* Ba<sub>2</sub>ScBiB<sub>2</sub>O<sub>8</sub> [P2<sub>1</sub>/m]: ML-r2SCAN electron effective mass 1.3 m0
* monolayer InSe on an Ag (110) electrode: ML-r2SCAN+rVV10 with HSE06 band edges (remark: this method failed a lab check) electron Schottky barrier 0.1 eV
* a-Ba<sub>0.6</sub>Si<sub>0.4</sub>O<sub>1.4</sub> deposited on 4H-SiC: ML-r2SCAN with hybrid band edges (remark: a learned potential made the glass; this method failed a lab check) conduction-edge offset (insulator relative to the semiconductor) 1.1 eV
* Rh on CdSe (10-10): ML-r2SCAN γ<sub>int</sub> 1.1 J/m²
* Zn<sub>9</sub>AuSn<sub>2</sub> [P4/mmm]: ML-r2SCAN plasma energy 8.3 eV
* YbSn2O6 [Pnma], (101) surface: ML-r2SCAN specific surface energy 1.2 J/m²
* glassy Ge<sub>22</sub>Sb<sub>6</sub>Se<sub>72</sub>: ML-r2SCAN+rVV10 (remark: a learned potential made the glass) Young's modulus of elasticity 14 GPa
* Na<sub>6</sub>Sn<sub>2</sub>S<sub>7</sub> [C2/c], V<sub>S</sub>: ML-DD-RSH-CAM (remark: further charges may be stable) (0/-1) level relative to the valence band maximum 3.8 eV
* Sc<sub>4</sub>SeS<sub>5</sub> [C2/m], Mg<sub>Sc</sub>, in the growth regime where the defect forms most readily: ML-r2SCAN with HSE06 band edges (remark: further charges may be stable) E<sub>form</sub> (E<sub>F</sub> at midgap) 0.7 eV
* glassy Ge<sub>41</sub>S<sub>21</sub>Sb<sub>12</sub>Se<sub>26</sub>: ML-r2SCAN (remark: a learned potential made the glass) total dielectric constant (electronic + ionic) 20
* SrMgSiO<sub>4</sub> [Pnma]: ML-r2SCAN average linear thermal expansivity at room temperature 10 ppm/°C
* monolayer Bi<sub>2</sub>Te<sub>3</sub> on a Td-WTe<sub>2</sub> electrode: ML-r2SCAN+rVV10 unrelaxed work of separation W<sub>sep</sub> 0.2 J/m²
* CrMnRhGa [F-43m]: ML-r2SCAN predicted band gap 0.0 eV
* Rh (001) deposited on Pd<sub>2</sub>Si (0001): ML-r2SCAN+rVV10 (remark: this method failed a lab check) interface separation energy 3.9 J/m²
* Cd3Te2S4 [P1], (-121) surface: ML-r2SCAN+rVV10 valence band maximum below the vacuum level 5.5 eV
* Sn<sub>2</sub>SeS<sub>3</sub> [Cm], V<sub>S</sub>: ML-HSE06 (remark: further charges may be stable) (0/-1) level relative to the valence band maximum 1.8 eV
* YCo<sub>4</sub>Ga<sub>2</sub> [Cmmm]: ML-r2SCAN formation energy from the elements -0.3 eV per atom
* TlCdBr<sub>2</sub>F [P2<sub>1</sub>/m]: ML-r2SCAN+rVV10 electron effective mass 0.6 m0
* monoclinic SrNb<sub>2</sub>O<sub>6</sub> (010) on hexagonal MoSe<sub>2</sub> (0001): ML-r2SCAN+rVV10 (remark: this method failed a lab check) work of separation per unit area 0.4 J/m²
* cubic Rb<sub>2</sub>O (111) on tetragonal ScVO<sub>4</sub> (101): ML-r2SCAN+rVV10 (remark: this method failed a lab check) work of separation per unit area 1.2 J/m²
* DyMgPO(01-12) surface [R-3m], from the bulk band edges: ML-HSE06 (remark: 4f levels left out) valence band maximum below the vacuum level 4.5 eV
* Ag<sub>3</sub>TaI<sub>8</sub> [C222]: ML-r2SCAN+rVV10 hole effective mass 0.8 m0
* interface of Ga<sub>0.6875</sub>In<sub>0.3125</sub>Sb with In<sub>0.625</sub>Al<sub>0.375</sub>As<sub>0.25</sub>P<sub>0.75</sub>, pseudomorphic on GaSb(001): ML-HSE06 + spin-orbit coupling (remark: this method failed a lab check) valence band offset E<sub>v</sub>(first layer) − E<sub>v</sub>(second layer) 0.9 eV
* TiWC<sub>2</sub>(103) surface [P4/mmm]: ML-r2SCAN specific surface energy 1.7 J/m²
* amorphous SiO<sub>2</sub>/HfO<sub>2</sub> with a mixed-oxide dipole layer (75% Li, 25% Gd): ML-r2SCAN (remark: a learned potential made the glass; this method failed a lab check; the HfO2 is largely crystalline) ΔV<sub>th</sub> -0.77 V
* glassy ZrO<sub>2</sub>-TiO<sub>2</sub>-HfO<sub>2</sub>-La<sub>2</sub>O<sub>3</sub> (27.1 mol% TiO<sub>2</sub>, 25 mol% HfO<sub>2</sub> and 4.2 mol% La<sub>2</sub>O<sub>3</sub>, balance ZrO<sub>2</sub>): ML-r2SCAN+rVV10 (remark: a learned potential made the glass) formation energy relative to the pure elements -3.6 eV per atom
* Ca<sub>2</sub>Cu<sub>10</sub>AgMo<sub>2</sub>C(113) surface [P4/mmm]: ML-r2SCAN specific surface energy 1.4 J/m²
* ZrVSi on AlSb (001): ML-r2SCAN γ<sub>int</sub> 0.6 J/m²
* C14H14CoN8O2 [P21/c], (11-1) surface: ML-r2SCAN specific surface energy 0.1 J/m²
* K5Rb5Ag2S2O4 [P-1], (010) surface: ML-r2SCAN valence band maximum below the vacuum level 2.2 eV
* YHfPt2 [P21/m]: ML-r2SCAN predicted band gap 0.0 eV
* PdCeF<sub>6</sub>(01-12) surface [R-3]: ML-r2SCAN+rVV10 valence band maximum below the vacuum level 8.0 eV